# ML estimates for materials that may not exist (not first-principles results)

[ML-r²SCAN+U] orthorhombic Sr₂VO₄Cl in Pbcm, 300 K: four-phonon scattering as a percentage of all scattering of heat-carrying phonons = 9.8
[ML-r²SCAN+U] trigonal CrTiVO₆ in P3̄1c, 300 K: four-phonon scattering as a percentage of all scattering of heat-carrying phonons = 8.4